Surrogate-model predictions

| crystal | symmetry | system | method | remark | result |
|---|---|---|---|---|---|
| B4 zinc(II) oxide | - | scandium-niobium pair (ScZn–NbZn) | ML-HSE06 hybrid DFT | - | pair binding energy (positive if bound) for Nb_Zn^{3+} + Sc_Zn^{+} ⇌ (Nb_Zn–Sc_Zn)^{4+} -1.26 eV |
| monoclinic gallia | - | germanium-barium pair (GeGa–BaGa) | ML-estimated HSE06 hybrid DFT | - | pair binding energy (positive if bound) for Ba_Ga^{-} + Ge_Ga^{+} ⇌ (Ba_Ga–Ge_Ga)^{0} 0.53 eV |
| 4H-silicon carbide | P63mc | migration of the Mg_Si–V_Si pair, doubly negative | estimated HSE06 hybrid DFT | - | migration barrier 3.83 eV |
| monoclinic hafnium dioxide | - | sulfur-nickel pair (SO–NiHf) | estimated HSE06 hybrid DFT | shallow levels aren't counted | (4+/2+) CTL above the VBM 1.4 eV |
| zincblende gallium(III) arsenide | - | potassium-beryllium pair (K_i–Be_Ga) | ML-HSE06 hybrid DFT | - | pair binding energy (positive if bound) for Be_Ga^{-} + K_i^{+} ⇌ (Be_Ga–K_i)^{0} 0.37 eV |
| alpha-aluminium oxide | - | tin-lithium pair (SnAl–LiAl) | ML-HSE06 hybrid DFT | shallow levels aren't counted | (2+/+) CTL above the VBM 0.37 eV |
| orthorhombic yttrium trifluoride | Pnma | migration of the copper interstitial, singly positive | surrogate HSE06 hybrid DFT | - | migration barrier 1.06 eV |
| rocksalt magnesia | - | sodium-arsenic pair (NaMg–AsO) | ML-HSE06 hybrid DFT | shallow levels aren't counted | (0/-) CTL below the CBM 3.79 eV |
| alpha-germanium | - | zinc-selenium pair (ZnGe–SeGe) | ML-HSE06 hybrid DFT | - | pair binding energy (positive if bound) for EF at the CBM 1.61 eV |
| wurtzite BeO | P63mc | Ge on Be's site next to interstitial Cu | estimated HSE06 hybrid DFT | shallow levels aren't counted | (2-/3-) CTL above the VBM 8.75 eV |
| alpha-quartz silicon dioxide | P3221 | hydrogen-sodium pair (H_i–Na_Si) | estimated HSE06 hybrid DFT | - | pair binding energy (positive if bound) for Na_Si^{3-} + H_i^{+} ⇌ (Na_Si–H_i)^{2-} 4.21 eV |
| tetragonal zirconium oxide | P42/nmc | migration of the lutetium interstitial, triply positive | ML-estimated r2SCAN meta-GGA | - | migration barrier 2.46 eV |